# Predictions of a model fitted to DFT for materials that may not exist (not first-principles results)

When Ni₃PoO₂(BO₃)₂ (C2/m, no. 12) (for T = 300 K) is calculated with ML-r2SCAN+U, the lattice thermal conductivity is 6.0 W/(m K).